Machine-learning estimates, not calculations

Within ML-r2SCAN+rVV10, AlF3(0001) (R-3c)/ScAlN2(010) (Pmc21) [wurtzite (10-10)] is found to have a work of separation of 1.95 J/m². Pnnm CaCl2(110) on P63/mmc SrAgP(10-10) was studied in ML-r2SCAN+rVV10, where its work of separation equals 0.5 J/m². Within ML-r2SCAN+rVV10, P-3m1 Sc2C(0001) on Pnma PtSi(011) is found to have a work of separation of 3.6 J/m². Er(0001) (P63/mmc)/MnTe(10-12) (P63/mmc) was studied in ML-r2SCAN+rVV10 (remark: this method failed a lab check: work of separation), where its work of separation equals 1.86 J/m².